{"formula": "Ca₃C₃Se", "sg": "P6̄m2", "xc": "ML-r2SCAN", "electronic permittivity": 5.4}
{"formula": "ordered Cd₀.₇₅Zn₀.₂₅In₂S₄", "sg": "P2/m", "xc": "ML-r2SCAN", "electronic permittivity by r2SCAN": 6.7}
{"formula": "(001)-oriented C₄H₁₄MoN₂S₄ surface", "sg": "P1̄", "xc": "ML-r2SCAN+rVV10", "surface energy [J/m2]": 0.2}
{"formula": "Ga₄Cu₂PdBa", "sg": "R3̄m", "xc": "ML-r2SCAN", "formation energy [eV/atom]": -0.3}
{"formula": "amorphous Hf₂₃.₅Si₇.₇W₅.₅O₃₁.₆N₃₁.₆", "xc": "ML-r2SCAN", "remark": "a learned potential made the glass", "static dielectric constant": 20}
{"formula": "Ba0.5Ca0.5Hf0.25Sn0.75O3/CaSnO3 on Sr0.5Pb0.5TiO3(001)", "xc": "an ML model of a dielectric-dependent hybrid + SOC", "remark": "this method failed a lab check", "electron barrier from the first layer into the second [eV]": -0.4}
{"formula": "amorphous Al₂₁Si₁₁.₈Y₅B₄.₂O₃₅.₉N₂₂", "xc": "ML-r2SCAN", "remark": "a learned potential made the glass", "static dielectric constant": 9}
{"formula": "(111)-oriented SnZnLi₂O₄ surface", "sg": "I4̄2m", "xc": "ML-r2SCAN", "surface energy [J/m2]": 1.2}
{"formula": "GaAs₀.₉₃₇₅Sb₀.₀₆₂₅/In₀.₁₈₇₅Al₀.₆₈₇₅Ga₀.₁₂₅P heterojunction (substrate: InP(001))", "xc": "ML-HSE06 + SOC", "remark": "this method failed a lab check", "hole barrier from the first layer into the second [eV]": 0.7}
{"formula": "tetragonal Rb₂CaH₄(001) with a cubic CoGa(110) overlayer", "xc": "ML-r2SCAN+rVV10", "remark": "this method failed a lab check", "work of separation [J/m²]": 0.5}
{"formula": "Ba2PdAg", "sg": "P4/mmm", "xc": "ML-r2SCAN", "shear modulus [GPa]": 13}
{"formula": "β-Al1.25In0.5Ga0.25O3/β-Ga2O3 on β-Al0.5Ga1.5O3(−201)", "xc": "an ML model of a dielectric-dependent hybrid + SOC", "remark": "this method failed a lab check", "hole barrier from the first layer into the second [eV]": 0.1}
{"formula": "SnSrGe₂S₆", "sg": "C2/c", "xc": "ML-r2SCAN+rVV10", "electron effective mass [m_e]": 0.8}
{"formula": "film of a-Ba₀.₉Ti₀.₁O₁.₁ on 4H-SiC", "xc": "ML-r2SCAN with hybrid band edges", "remark": "a learned potential made the glass; this method failed a lab check", "electron barrier [eV]": -0.4}
{"formula": "IrCa₄O₆", "sg": "R3̄c", "xc": "ML-r2SCAN", "hole mass [m_e]": 2.8}
{"formula": "Pd₄CsSb₁₂", "sg": "Im3̄", "xc": "ML-r2SCAN", "estimated band gap [eV]": 0.0}
{"formula": "PuCeLi₂S₄", "sg": "P2/m", "xc": "ML-HSE06 with spin-orbit coupling", "estimated band gap [eV]": 1.9}
{"formula": "(0001)-oriented AlLaCa surface", "sg": "P6₃/mmc", "xc": "ML-r2SCAN", "work function [eV]": 2.3}
{"formula": "Mo₄LuNa₅O₁₆", "sg": "I4₁/a", "xc": "ML-HSE06", "estimated band gap [eV]": 5.4}
{"formula": "(0001)-oriented Hf₂Mg₂B surface", "sg": "P3̄m1", "xc": "ML-r2SCAN", "work function [eV]": 4.0}
{"formula": "tetragonal BaWO₄(001) with a cubic SiGe(110) overlayer", "xc": "ML-r2SCAN+rVV10 with HSE06 band edges", "valence offset (film less substrate) [eV]": 4.7}
{"formula": "Ag₂Mg₂CaSe₄", "sg": "P6̄2m", "xc": "ML-HSE06", "estimated band gap [eV]": 1.4}
{"formula": "Pt₃Pb₂O₈", "sg": "C2/m", "xc": "ML-r2SCAN", "electronic permittivity by r2SCAN": 7.2}
{"formula": "ordered Mg₀.₆Cd₀.₄Ni₃Sb₂As₄", "sg": "P6₃/mmc", "xc": "ML-r2SCAN+rVV10", "formation energy [eV/atom]": -0.3}
{"formula": "W₂NiO₇", "sg": "Pnma", "xc": "ML-r2SCAN+rVV10", "electron effective mass [m_e]": 1.1}
{"formula": "Rh₄NiZnO₈", "sg": "R3m", "xc": "ML-r2SCAN+U", "shear modulus [GPa]": 55}
{"formula": "Mg₂NaK₃F₉", "sg": "P3̄m1", "xc": "ML-HSE06", "estimated band gap [eV]": 0.0}
{"formula": "Sr in Ni at 900 K", "xc": "ML-r2SCAN", "free energy of segregation to grain boundaries [eV]": -2.2}
{"formula": "(100)-oriented AuMo₂V₃O₁₄ surface", "sg": "C2/m", "xc": "ML-r2SCAN+U+rVV10", "ionization potential [eV]": 7.1}
{"formula": "(0001)-oriented BeMnCaAs₂ surface", "sg": "P3m1", "xc": "ML-r2SCAN+rVV10", "ionization potential [eV]": 4.5}
{"formula": "Cs₆OTe", "sg": "R3̄m", "xc": "ML-r2SCAN+rVV10", "formation energy [eV/atom]": -0.9}
{"formula": "W alloyed with Li (T = 750 K)", "xc": "ML-r2SCAN", "free energy of segregation to grain boundaries [eV]": -0.8}